Approximate values: calculated results with some random noise added.

The approximate HSE06 data give the transition level above valence band (+5/+3) for Al on Zr's site next to C on O's site in HfZrO4 (Pc, an ordered alloy) (remark: the host may rearrange around Al_Zr–C_O(+5); Al_Zr–C_O(+5) may not be converged) as 2.48 eV.
Turning to the Mg-P pair (Mg_Si–P_Si) in beta-Si3N4 (#176), the approximate PBE0 transition level above valence band (+1/0) amounts to -0.1 eV.
Approximate HSE06 predicts the transition level above valence band (+2/+1) for the Se-Ni pair (Se_Si–Ni_i) in Si-I to be 0.4 eV.
Method: approximate r2SCAN; property: transition level above valence band (+1/0); structure: the Al-B pair (Al_Si–B_Si) in zircon-type HfSiO4 (remark: the host may rearrange around Al_Si–B_Si(+1); Al_Si–B_Si can rearrange into a lower defect); value: -0.2 eV.
